Estimated by a model fitted to DFT

{"formula": "Pnna SnWO4(010) on Fd-3m C(111)", "xc": "ML-estimated r2SCAN+rVV10", "work of interfacial separation [J/m2]": 1.33}
{"formula": "magnesium diboride (0001) [P6/mmm] on titanium carbide (100) [Fm3̄m]", "xc": "ML-estimated r2SCAN+rVV10", "work of interfacial separation [J/m2]": 3.77}
{"formula": "I41md NbAs(001) on Pnnm CrB4(101)", "xc": "ML-estimated r2SCAN+rVV10", "work of interfacial separation [J/m2]": 4.33}
{"formula": "Ti₂GaN (0001) [P6₃/mmc] on chromium aluminum carbide (0001) [P6₃/mmc]", "xc": "ML-estimated r2SCAN+rVV10", "work of interfacial separation [J/m2]": 5.75}
{"formula": "bismuth (0001)/titanium monosilicide (001) (FeB type) interface", "xc": "ML-estimated r2SCAN+rVV10", "remark": "this method has passed no lab check, and failed one on pairs that react", "work of separation (WoS) [J/m2]": 0.95}
{"formula": "Nb₄O₅ (100) [P4₂/nmc] on ruthenium aluminide (110) [Pm3̄m]", "xc": "ML-estimated r2SCAN+rVV10", "work of interfacial separation [J/m2]": 3.66}
{"formula": "Fm-3m NbC(100) on Fm-3m HgPo(100)", "xc": "ML-estimated r2SCAN+rVV10", "work of interfacial separation [J/m2]": 1.29}
{"formula": "Cs₂P₃ (111) [Fmmm] on lithium sulfide (111) [Fm3̄m]", "xc": "ML-estimated r2SCAN+rVV10", "work of interfacial separation [J/m2]": 0.27}
{"formula": "C2/c NdB3O6(10-1) on I41/a BaWO4(001)", "xc": "ML-estimated r2SCAN+rVV10", "work of interfacial separation [J/m2]": 0.83}
{"formula": "aluminum (111)/B-terminated molybdenum diboride (0001) (rhombohedral molybdenum diboride type) interface", "xc": "ML-estimated r2SCAN+rVV10", "remark": "this method has passed no lab check, and failed one on pairs that react", "work of separation (WoS) [J/m2]": 2.48}
{"formula": "thorium mononitride (100) [Fm3̄m] on Nb₂₁S₈ (110) [I4/m]", "xc": "ML-estimated r2SCAN+rVV10", "work of interfacial separation [J/m2]": 2.53}
{"formula": "tantalum diantimonide (001) [C2/m] on cadmium oxide (100) [Fm3̄m]", "xc": "ML-estimated r2SCAN+rVV10", "remark": "this method failed a lab check: work of separation", "work of interfacial separation [J/m2]": 2.33}
{"formula": "gold (111) [Fm3̄m] on tin (110) [I4₁/amd]", "xc": "ML-estimated r2SCAN+rVV10", "work of interfacial separation [J/m2]": 1.81}
{"formula": "iridium (111)/TaN-terminated ditantalum nitride (112̄1) (ε-Fe2N type) interface", "xc": "ML-estimated r2SCAN+rVV10", "remark": "this method has passed no lab check, and failed one on pairs that react", "work of separation (WoS) [J/m2]": 5.25}
{"formula": "CoGa₃ (001) [P4₂/mnm] on rhodium(III) sulfide (100) [Pbcn]", "xc": "ML-estimated r2SCAN+rVV10", "remark": "this method failed a lab check: work of separation", "work of interfacial separation [J/m2]": 2.25}
{"formula": "molybdenum digermanide (001) [Pnma] on calcium orthogermanate (101) [Pnma]", "xc": "ML-estimated r2SCAN+rVV10", "remark": "this method failed a lab check: work of separation", "work of interfacial separation [J/m2]": 1.45}
{"formula": "sodium (110)/titanium disilicide (111) (C49 structure) interface", "xc": "ML-estimated r2SCAN+rVV10", "remark": "this method has passed no lab check, and failed one on pairs that react", "work of separation (WoS) [J/m2]": 1.21}
{"formula": "CuAu₃ (111) [Pm3̄m] on niobium digermanide (0001) [P6₂22]", "xc": "ML-estimated r2SCAN+rVV10", "work of interfacial separation [J/m2]": 2.55}
{"formula": "Pb(001) on Ta3N5(110) (pseudobrookite structure)", "xc": "ML-estimated r2SCAN+rVV10", "remark": "this method failed its lab check", "work of separation (WoS) [J/m2]": 0.65}
{"formula": "Fm-3m Cu(111) on P-3c1 Mg4Ta2O9(0001)", "xc": "ML-estimated r2SCAN+rVV10", "remark": "this method failed a lab check: work of separation", "work of interfacial separation [J/m2]": 0.78}
{"formula": "P21/m Nb2Se3(10-1) on Fdd2 Ag2O3(010)", "xc": "ML-estimated r2SCAN+rVV10", "remark": "this method failed a lab check: work of separation", "work of interfacial separation [J/m2]": 1.85}
{"formula": "arsenic telluride (001) [C2/m] on gallium germanium telluride (0001) [R3̄m]", "xc": "ML-estimated r2SCAN+rVV10", "work of interfacial separation [J/m2]": 0.25}
{"formula": "R3m InSe(0001) on P-3m1 SrZn2P2(0001)", "xc": "ML-estimated r2SCAN+rVV10", "work of interfacial separation [J/m2]": 0.48}
{"formula": "palladium (111)/N-terminated tantalum nitride (112̄1) (ε-TaN structure) interface", "xc": "ML-estimated r2SCAN+rVV10", "remark": "this method has passed no lab check, and failed one on pairs that react", "work of separation (WoS) [J/m2]": 3.14}
{"formula": "R-3m Bi(0001) on Pn-3m Cu2O(111)", "xc": "ML-estimated r2SCAN+rVV10", "remark": "this method failed a lab check: work of separation", "work of interfacial separation [J/m2]": 0.81}
{"formula": "divanadium carbide (010) [Pbcn] on MgAu (110) [Pm3̄m]", "xc": "ML-estimated r2SCAN+rVV10", "work of interfacial separation [J/m2]": 2.68}
{"formula": "zinc (0001)/strontium stannate (001) (orthorhombic perovskite type) interface", "xc": "ML-estimated r2SCAN+rVV10", "remark": "this method failed a lab check: a work of adhesion's change between two substrates", "work of separation (WoS) [J/m2]": 1.21}
{"formula": "I41/amd ZrSiO4(110) on P42/mnm MgF2(100)", "xc": "ML-estimated r2SCAN+rVV10", "work of interfacial separation [J/m2]": 1.97}
{"formula": "zirconium diboride (101̄1) [P6/mmm] on Ag₃Sn (001) [Pmmn]", "xc": "ML-estimated r2SCAN+rVV10", "work of interfacial separation [J/m2]": 2.05}
{"formula": "molybdenum diphosphide (021) [Cmc2₁] on lanthanum (0001) [P6₃/mmc]", "xc": "ML-estimated r2SCAN+rVV10", "work of interfacial separation [J/m2]": 2.88}
{"formula": "zirconium dodecaboride (111) [Fm3̄m] on magnesium titanate (0001) [R3̄]", "xc": "ML-estimated r2SCAN+rVV10", "remark": "this method failed a lab check: work of separation", "work of interfacial separation [J/m2]": 1.12}
{"formula": "LuPd (110) [Pm3̄m] on tungsten (110) [Im3̄m]", "xc": "ML-estimated r2SCAN+rVV10", "work of interfacial separation [J/m2]": 3.55}